Mn in Au at 750 K by ML-r²SCAN -> free energy of segregation to grain boundaries -0.05 eV
La in Al at 700 K by ML-r²SCAN -> free energy of segregation to grain boundaries -1.80 eV
Li impurity in Cu at T = 400 K by ML-r²SCAN -> free energy of segregation to grain boundaries -0.28 eV
Ru impurity in Ti at T = 550 K by ML-r²SCAN -> free energy of segregation to grain boundaries -0.54 eV
S impurity in Rh at T = 700 K by ML-r²SCAN -> free energy of segregation to grain boundaries -1.55 eV
Pt impurity in Au at T = 400 K by ML-r²SCAN -> free energy of segregation to grain boundaries -0.06 eV
Ni impurity in Au at T = 450 K by ML-r²SCAN -> free energy of segregation to grain boundaries -0.15 eV
Ga in Ag at 400 K by ML-r²SCAN -> free energy of segregation to grain boundaries -0.18 eV
B impurity in Al at T = 700 K by ML-r²SCAN -> free energy of segregation to grain boundaries -0.78 eV
Tl impurity in Pt at T = 650 K by ML-r²SCAN -> free energy of segregation to grain boundaries -0.44 eV
Tl in Pd at 800 K by ML-r²SCAN -> free energy of segregation to grain boundaries -0.25 eV
H impurity in Pt at T = 450 K by ML-r²SCAN -> free energy of segregation to grain boundaries -0.16 eV
W impurity in Al at T = 850 K by ML-r²SCAN -> free energy of segregation to grain boundaries -0.35 eV
Au impurity in Pd at T = 550 K by ML-r²SCAN -> free energy of segregation to grain boundaries -0.16 eV
Br impurity in Ir at T = 550 K by ML-r²SCAN -> free energy of segregation to grain boundaries -1.82 eV
Na impurity in Ta at T = 700 K by ML-r²SCAN -> free energy of segregation to grain boundaries -1.01 eV